Estimates, from a fitted model

ML-estimated band gap [electron volts]
cubic Pd2Tm2O7 (Fd-3m): 1.48
Tl2Se3: 1.08
VBiSe2S8: 1.19
K0.77Ag0.23Ga5Te8: 1.17
Ba2.7Sr0.3CoSb2O9: 2.56
Ba2SO5: 5.49
NaSb0.7Nb0.3O3: 3.64
Mg2.8Be0.2Sb2: 0.87
Si0.05Ga1.95Ru: 0.39
Co2.12Fe0.88Sn2S2: 0.19
Cu2Sn0.75Si0.25ZnS4: 1.72
CsZr0.7W1.3O6: 3.60
GaH5O4: 5.94
Ho2FeIO4: 2.20
CaSi6Sb8: 0.69
ZnCu0.05Ag0.95PS4: 2.66
Zr2Ca3S7: 1.96
FeRbBr3: 2.84
PMgTe3: 1.62
Bi2Te2.75Se0.25: 0.20
Cs3Fe9CuS16: 0.61
NdOSbS2: 1.35
In2BaGeS6: 2.92
Eu2As2Se5: 1.26
Ba2Sr0.06Ca1.94Sb2O: 1.04
Ba0.25Zn0.75MoO3: 1.44
Fe0.26Mn0.74Ga2Se4: 2.29
Ba5O0.7S0.3Se4: 3.08
K2Cs3Bi3P6S21: 2.23
SiLi4Se2O10: 5.51
Lu0.6In0.4VTe4: 0.15
EuRbCl3: 3.05